# A fitted model's guesses

According to ML-r2SCAN+rVV10 shifted to the HSE06 gap, CsRe3Se4Cl2 (P-1) has an ideal solar cell efficiency for a 0.5 μm thick absorber with direct absorption only of 13.4 %.
At the ML-r2SCAN shifted to the HSE06 gap level, FrTl2AlF6 (Fm-3m) shows an ideal solar cell efficiency for a 0.5 μm thick absorber with direct absorption only of 0.0 %.
According to ML-r2SCAN+rVV10 shifted to the HSE06 gap, C18H20TeN4O6S2 (P-1, #2) has an ideal solar cell efficiency for a 0.5 μm thick absorber with direct absorption only of 3.7 %.
At the ML-r2SCAN+rVV10 shifted to the HSE06 gap level, RbZnBr3 (C2/c, #15) shows an ideal solar cell efficiency for a 0.5 μm thick absorber with direct absorption only of 0.0 %.
At the ML-r2SCAN shifted to the HSE06 gap level, LaPON2 (P1, #1) shows an ideal solar cell efficiency for a 0.5 μm thick absorber with direct absorption only of 0.2 %.
At the ML-r2SCAN shifted to the HSE06 gap level, Y2O2(SO4) (I41/acd, #142) shows an ideal solar cell efficiency for a 0.5 μm thick absorber with direct absorption only of 0.0 %.
At the ML-r2SCAN shifted to the HSE06 gap level, Cd2Ge3O8 (C2/m, #12) shows an ideal solar cell efficiency for a 0.5 μm thick absorber with direct absorption only of 0.1 %.
According to ML-r2SCAN+rVV10 shifted to the HSE06 gap, C7H5SrO7Se (R3m) has an ideal solar cell efficiency for a 0.5 μm thick absorber with direct absorption only of 1.3 %.